Task: estimate the ML-DFT-r2SCAN result for Fe3AsN (I4/mcm).
Answer: bare plasma frequency ω_pl 1.9 eV

Task: estimate the ML-DFT-r2SCAN result for BaFeGe2 (C2/m).
Answer: bare plasma frequency ω_pl 2.0 eV

Q: What does ML-DFT-r2SCAN give for Hf3Cu2Pt (P4/mmm)?
A: The bare plasma frequency ω_pl is 4.1 eV.

Task: estimate the ML-DFT-r2SCAN result for La2AuGa3In4 (P-4m2).
Answer: bare plasma frequency ω_pl 3.2 eV

Q: What does ML-DFT-r2SCAN give for LiMnPPd4Pt2 (P4mm)?
A: The bare plasma frequency ω_pl is 4.3 eV.

Q: What does ML-DFT-r2SCAN give for In6FSn (P-1)?
A: The bare plasma frequency ω_pl is 5.6 eV.

Q: What does ML-DFT-r2SCAN give for Zr20Ge13 (Ama2)?
A: The bare plasma frequency ω_pl is 2.2 eV.

Q: What does ML-DFT-r2SCAN give for Sr3Pt4Si4 (Immm)?
A: The bare plasma frequency ω_pl is 4.0 eV.

Q: What does ML-DFT-r2SCAN give for Zr2YAg2Al7 (R-3m)?
A: The bare plasma frequency ω_pl is 3.0 eV.

Q: What does ML-DFT-r2SCAN give for Sr3Pb (Pm-3m)?
A: The bare plasma frequency ω_pl is 0.9 eV.

Task: estimate the ML-DFT-r2SCAN result for CaIrPtP2 (I-4m2).
Answer: bare plasma frequency ω_pl 3.8 eV

Q: What does ML-DFT-r2SCAN give for CoGeIr (F-43m)?
A: The bare plasma frequency ω_pl is 6.3 eV.

Task: estimate the ML-DFT-r2SCAN result for MnHf4S8 (R-3m).
Answer: bare plasma frequency ω_pl 2.8 eV

Task: estimate the ML-DFT-r2SCAN result for Mg2CuGa2 (C2/m).
Answer: bare plasma frequency ω_pl 6.2 eV

Task: estimate the ML-r2SCAN+rVV10 result for Sc3In2Se6 (C2/m).
Answer: bare plasma frequency ω_pl 2.2 eV

Q: What does ML-DFT-r2SCAN give for Y2Cr9Ni9Sn4Pd6 (Cmc2_1)?
A: The bare plasma frequency ω_pl is 1.5 eV.